Estimated by a model fitted to DFT

When hexagonal PtSb(101̄1) covered by Td-WTe₂(001) is calculated with estimated r2SCAN+rVV10, the work of separation is 0.78 J/m².
We ran estimated r2SCAN+rVV10 on monoclinic Ba₂Bi₂O₅(011) covered by cubic NdSe(100) (remark: this method failed a lab check: work of separation) and found that its work of separation is 1.12 J/m².
When tetragonal Cu₂S(101) covered by cubic ScPt₃(100) is calculated with estimated r2SCAN+rVV10 (remark: this method failed a lab check: work of separation), the work of separation is 2.29 J/m².
We ran estimated r2SCAN+rVV10 on P4/mmm MnGa(001) on P-6m2 LiPd(0001) and found that its work of separation is 3.53 J/m².
When cubic HoTl(111) covered by α-W(110) is calculated with estimated r2SCAN+rVV10, the work of separation is 3.13 J/m².
We ran estimated r2SCAN+rVV10 on P63/mmc Hf3Al3C5(0001) on P63/mmc WS2(0001) (remark: this method failed a lab check: work of separation) and found that its work of separation is 1.9 J/m².
When antifluorite Na₂O(110) covered by fcc Pt(100) is calculated with estimated r2SCAN+rVV10 (remark: this method failed a lab check: work of separation), the work of separation is 1.96 J/m².
We ran estimated r2SCAN+rVV10 on bcc Li(100) covered by bct Pa(110) and found that its work of separation is 2.37 J/m².
When C40 NbGe₂(0001) covered by rhombohedral Sb(0001) is calculated with estimated r2SCAN+rVV10, the work of separation is 1.14 J/m².
When cubic CrN(100) covered by tetragonal InGaAs₂(001) [zincblende (100)] is calculated with estimated r2SCAN+rVV10, the work of separation is 1.2 J/m².
When I222 Ag2BaSnSe4(001) on Cmcm Ta3N5(001) is calculated with estimated r2SCAN+rVV10, the work of separation is 0.84 J/m².
We ran estimated r2SCAN+rVV10 on cubic HfB₁₂(111) covered by trigonal Ti₃O(0001) and found that its work of separation is 8.7 J/m².
We ran estimated r2SCAN+rVV10 on columbite MgNb₂O₆(100) covered by tetragonal CsAgO(110) and found that its work of separation is 1.26 J/m².
When cubic LaN(100) covered by pyrochlore La₂Zr₂O₇(110) is calculated with estimated r2SCAN+rVV10, the work of separation is 1.18 J/m².
We ran estimated r2SCAN+rVV10 on rhombohedral RhF₃(101̄4) covered by orthorhombic LaYO₃(100) and found that its work of separation is 2.81 J/m².
When rhombohedral MgPSe₃(0001) covered by trigonal Ta₂C(0001) is calculated with estimated r2SCAN+rVV10 (remark: this method failed a lab check: work of separation), the work of separation is 2.8 J/m².
When cubic HfN(100) covered by L12 NbRh₃(110) is calculated with estimated r2SCAN+rVV10, the work of separation is 3.45 J/m².
We ran estimated r2SCAN+rVV10 on orthorhombic In₄Se₃(010) covered by α-Al(111) (remark: this method failed a lab check: work of separation) and found that its work of separation is 0.41 J/m².
When cubic TmMg(100) covered by tetragonal CoPt(100) is calculated with estimated r2SCAN+rVV10, the work of separation is 4.8 J/m².
When orthorhombic Sc₂Te₃(001) covered by cubic SrHg(110) is calculated with estimated r2SCAN+rVV10 (remark: this method failed a lab check: work of separation), the work of separation is 1.13 J/m².
When cubic ZrRu(100) covered by hexagonal Hf₃Al₃C₅(0001) is calculated with estimated r2SCAN+rVV10, the work of separation is 4.41 J/m².
When P63/mmc NiSb(0001) on Fm-3m RbI(100) is calculated with estimated r2SCAN+rVV10 (remark: this method failed a lab check: work of separation), the work of separation is 0.64 J/m².
When tetragonal AlGaAs₂(100) [zincblende (110)] covered by tetragonal AgIn₅Se₈(001) is calculated with estimated r2SCAN+rVV10, the work of separation is 0.29 J/m².
We ran estimated r2SCAN+rVV10 on TiN(001) on ReO3(110) (rhenium trioxide structure) (remark: this method has passed no lab check, and failed one on pairs that react) and found that its work of separation is 1.45 J/m².
We ran estimated r2SCAN+rVV10 on Fm-3m NbC(100) on Immm Nb3B4(101) and found that its work of separation is 3.24 J/m².
We ran estimated r2SCAN+rVV10 on tetragonal InGaSb₂(112) [zincblende (110)] covered by α-Ta(110) (remark: this method failed a lab check: work of separation) and found that its work of separation is 2.39 J/m².
We ran estimated r2SCAN+rVV10 on Fm-3m RbBr(100) on P63/mmc InGaO3(10-12) and found that its work of separation is 0.42 J/m².
We ran estimated r2SCAN+rVV10 on L12 HfIr₃(111) covered by cubic Ca(110) and found that its work of separation is 2.6 J/m².
We ran estimated r2SCAN+rVV10 on P-3m1 SiTe2(01-11) on P-3m1 ZrS2(0001) (remark: this method failed a lab check: work of separation) and found that its work of separation is 0.2 J/m².
When Im-3m W(110) on Pm-3m K3OI(100) is calculated with estimated r2SCAN+rVV10 (remark: this method failed a lab check: work of separation), the work of separation is 1.59 J/m².
We ran estimated r2SCAN+rVV10 on cubic CoSi(111) covered by cubic TiIr₃(111) and found that its work of separation is 4.45 J/m².
We ran estimated r2SCAN+rVV10 on monoclinic CuAl(001) covered by cubic LaRu₂(100) and found that its work of separation is 3.18 J/m².